Crystal & Space group & System & Method & Remark & Result \\
\hline
CaY2O4 & Fd-3m & - & ML-DFT-r2SCAN & - & valence-band hole effective mass 2.46 mₑ \\
hexagonal TiNiAs & P-62m, no. 189 & - & ML-DFT-r2SCAN & - & free-carrier plasma frequency 2.00 eV \\
monoclinic Ba$_3$Ta$_2$Se$_9$ & P2$_1$/c, no. 14 & - & ML-r2SCAN+rVV10 & - & effective mass of electrons 1.30 mₑ \\
rhombohedral Ge$_4$Sb$_2$Te$_7$(11-20) slab & R-3m, no. 166 & - & ML-DFT-r2SCAN & - & E$_{surf}$ 0.30 J/m² \\
Sc3BS6 & Cmc21 & (100) surface, from the bulk band edges & ML-DFT-HSE06 & - & ionization energy 6.19 eV \\
tetragonal MgF$_2$ & P4$_2$/mnm, no. 136 & - & ML-DFT-HSE06 & - & electronic part of the relative permittivity (ε$_{el}$) 1.92 \\
tetragonal AuCu2Te2 & I4/mmm & - & ML-r2SCAN+rVV10 & - & shear modulus 17.7 GPa \\
amorphous HfO$_2$ covered by crystalline MoReC$_2$ & - & - & ML-DFT-r2SCAN & a learned potential made the glass; this method failed a lab check & effective gate work function φ$_m$,eff 4.36 eV \\